Compound & Symmetry & Method & Result \\
\hline
(001)-oriented Zn$_3$La$_4$O$_4$TeSe$_2$S$_2$ surface & I$\bar{4}$m2 & ML-r2SCAN meta-GGA & E$_{vac}$ − E$_{VBM}$ 5.8 eV \\
α-trizinc divanadate & - & ML-r2SCAN meta-GGA & G 53 GPa \\